Estimates for ideal, clean interfaces

Fe3Al (100)/InGaAs2 (112) [zincblende (110)] interface by estimated r²SCAN+rVV10 (remark: this method failed a lab check: work of separation) -> work of separation 2.2 J/m²
Fm-3m YH2(111) on P-3m1 Ta2C(01-11) by estimated r²SCAN+rVV10 -> work of separation 2.1 J/m²
P63/mmc Ti2AlC(0001) on I-42d AgInTe2(001) by estimated r²SCAN+rVV10 (remark: this method failed a lab check: work of separation) -> work of separation 3 J/m²
WSi2 (001)/Cu2CdSnTe4 (001) interface by estimated r²SCAN+rVV10 (remark: this method failed a lab check: work of separation) -> work of separation 1.2 J/m²
Hf3Te2 (001)/Sb2AsS2 (20-1) interface by estimated r²SCAN+rVV10 (remark: this method failed a lab check: work of separation) -> work of separation 0.4 J/m²
Cr3Si (100)/BaNbO3 (100) interface by estimated r²SCAN+rVV10 -> work of separation 2.6 J/m²
Ti3Al (10-10)/Pd2Ge (11-21) interface by estimated r²SCAN+rVV10 -> work of separation 3.8 J/m²
PrHg (110)/NbAs (001) interface by estimated r²SCAN+rVV10 -> work of separation 2.8 J/m²
CoSn (20-21)/Lu (0001) interface by estimated r²SCAN+rVV10 -> work of separation 3.2 J/m²
CoAl(110) on V2C(110) (ζ-Fe2N structure) by estimated r²SCAN+rVV10 (remark: this method has passed no lab check, and failed one on pairs that react) -> work of separation 4 J/m²
Ag (100)/YPt3 (100) interface by estimated r²SCAN+rVV10 -> work of separation 3.6 J/m²
Ag (100)/Hf3Si2 (100) interface by estimated r²SCAN+rVV10 -> work of separation 2.6 J/m²